Approximate values from a learned model for known or invented materials (not calculations).

Task: estimate the ML-r2SCAN meta-GGA result for BaMg2Sc2O6 (space group P3).
Answer: B0 112 GPa

Q: What does ML-r2SCAN meta-GGA give for amorphous silicon-antimony-sulfur (55 at.% Si, 8 at.% Sb and 37 at.% S) (remark: a learned potential made the glass)?
A: The static dielectric constant is 9.8.

Q: What does ML-r2SCAN meta-GGA give for ZrZn on BP(001)?
A: The interface energy is 0.59 J/m2.

Q: What does ML-r2SCAN meta-GGA give for MgGa3Ca3 (space group P-3)?
A: The shear modulus G is 25.0 GPa.

Q: What does ML-r²SCAN+rVV10 with HSE06 band edges give for R-3c LaCuO3(01-12) on P63/mmc MoSe2(0001) (remark: this method failed a lab check)?
A: The φBn is 0.79 eV.

Q: What does ML-r²SCAN+rVV10 give for Hf2Si3 (space group I-4m2)?
A: The estimated bandgap energy is 0.00 eV.

Task: estimate the ML-HSE06 hybrid DFT result for Sc3I7Br (space group R-3m).
Answer: estimated bandgap energy 0.05 eV

Q: What does ML-r²SCAN+rVV10 give for one zinc and one bismuth atom with their lattice sites swapped in ZnBiSb (space group Pmc21) (charge: 0)?
A: The energy required to interchange two atoms on nearby lattice sites is 0.99 eV.

Q: What does an ML model of the study of a defect (r²SCAN, against HSE06's band edges) give for the O interstitial (O_i) in B3As2P (space group Imm2) (remark: further charges may be stable)?
A: The defect formation energy for a midgap Fermi level, minimized over the allowed atomic chemical potentials is 3.48 eV.

Task: estimate the ML-r2SCAN meta-GGA result for Zr14ZnSn9Te4Se2 (space group P-3m1).
Answer: B0 87 GPa

Task: estimate the ML-r2SCAN meta-GGA result for MnAu9Sb2 (space group P4/mmm).
Answer: plasma frequency 4.76 eV

Task: estimate the ML-r²SCAN+rVV10 with HSE06 band edges result for Pb(110)/YOF(0001) (remark: this method failed a lab check).
Answer: φBn 2.68 eV

Task: estimate the ML-r2SCAN meta-GGA result for Ba2In2Sn7 (space group C2/m).
Answer: enthalpy of formation -0.31 eV/atom

Task: estimate the ML-r²SCAN on a learned potential's paths result for vacancy-mediated B self-diffusion in ScRh2Zn2B (space group P4/mmm) (path: the easiest).
Answer: migration barrier 1.89 eV

Task: estimate the ML-r2SCAN meta-GGA result for amorphous cobalt-zirconium (65 at.% Co and 35 at.% Zr) (remark: a learned potential made the glass).
Answer: mass density ρm 7.91 g cm⁻³

Task: estimate the ML model of a dielectric-dependent hybrid + spin-orbit coupling result for β-AlIn0.25Ga0.75O3/β-Al1.5In0.5O3 on β-In0.25Ga1.75O3(001) (remark: this method failed a lab check).
Answer: valence band offset (β-AlIn0.25Ga0.75O3 relative to β-Al1.5In0.5O3) 0.17 eV